Estimates, from a fitted model

# ML-estimated band gap [electronvolts]; ML-estimated thermal conductivity [W/(m K)]; ML-estimated bulk modulus [GPa]
MoGeO₃ 2.15 6.9 90
Cs₂.₄K₀.₆Cu₂F₇ 3.13 1.06 31
Sr₃Te₂Br₂ 3.48 1.42 31
K3Ba2Mn4Cd3Sb7 0.47 1.26 29
Co₃Bi₂(OI₄)₂ 1.75 0.65 19
Ga₀.₈In₁.₂GePbSe₆ 1.80 0.53 32
Na₂Ga₁.₈Al₀.₂SnS₆ 2.75 1.23 24
KScAs₂Rh₆O₁₆ 1.89 4.67 150